Cr(110) on MgF2(100) (rutile structure); ML-r2SCAN+rVV10 with HSE06 band edges; n-type SBH: 2.75 eV
Pb(001) on MgF2(101) (rutile structure); ML-r2SCAN+rVV10 with HSE06 band edges; n-type SBH: 2.70 eV
Sb(0001) on ZrSiO4(100); ML-r2SCAN+rVV10 with HSE06 band edges; n-type SBH: 2.04 eV
CoAl(110) on KBr(001); ML-r2SCAN+rVV10 with HSE06 band edges; n-type SBH: 2.65 eV
TiN(001) on SnO2(100); ML-r2SCAN+rVV10 with HSE06 band edges; n-type SBH: -0.66 eV
La(111) on Hf-ended SrHfO3(101); ML-r2SCAN+rVV10 with HSE06 band edges; n-type SBH: 1.21 eV
Bi(0001) on SrMoO4(001); ML-r2SCAN+rVV10 with HSE06 band edges; n-type SBH: 1.10 eV
AgMg(110) on Sr-ended SrHfO3(010); ML-r2SCAN+rVV10 with HSE06 band edges; n-type SBH: 2.19 eV
Cr(110) on SrHfO3(001); ML-r2SCAN+rVV10 with HSE06 band edges; n-type SBH: 1.26 eV
Ni(001) on InTaO4(010); ML-r2SCAN+rVV10 with HSE06 band edges; n-type SBH: 1.78 eV
CuAu(101) on Y2SiO5(−111); ML-r2SCAN+rVV10 with HSE06 band edges; n-type SBH: 3.38 eV
Sc(0001) on CeO2(111); ML-r2SCAN+rVV10 with HSE06 band edges; n-type SBH: 0.67 eV
Na(110) on TeO2(100) (paratellurite structure); ML-r2SCAN+rVV10 with HSE06 band edges; n-type SBH: 1.29 eV
Zr(0001) on LaOCl(001); ML-r2SCAN+rVV10 with HSE06 band edges; n-type SBH: 1.14 eV
Fe(110) on BeAl2O4(101); ML-r2SCAN+rVV10 with HSE06 band edges; n-type SBH: 4.28 eV
Re(0001) on SnO2(101); ML-r2SCAN+rVV10 with HSE06 band edges; n-type SBH: -0.03 eV
TiN(001) on CaO(110); ML-r2SCAN+rVV10 with HSE06 band edges; n-type SBH: 1.40 eV
Pd(111) on tetragonal zirconia-type HfO2(101); ML-r2SCAN+rVV10 with HSE06 band edges; n-type SBH: 3.03 eV
Pd(001) on YVO4(110); ML-r2SCAN+rVV10 with HSE06 band edges; n-type SBH: 0.73 eV
Pt3Sn(111) on Ta3N5(110) (pseudobrookite structure); ML-r2SCAN+rVV10 with HSE06 band edges; n-type SBH: 0.72 eV
Au(111) on CaZrO3(001); ML-r2SCAN+rVV10 with HSE06 band edges; n-type SBH: 2.66 eV
CuAu(101) on CeO2(111); ML-r2SCAN+rVV10 with HSE06 band edges; n-type SBH: 0.86 eV
CuZn(110) on LiCl(110); ML-r2SCAN+rVV10 with HSE06 band edges; n-type SBH: 4.11 eV
Rh(001) on LaScO3(010); ML-r2SCAN+rVV10 with HSE06 band edges; n-type SBH: 3.37 eV